Machine-learning estimates, not calculations

Compound; Theory; W_sep [J/m^2]
AlB2-type ThNi2(10-11)/CsCl-type HoHg(100) interface; ML-estimated r2SCAN+rVV10; 2.85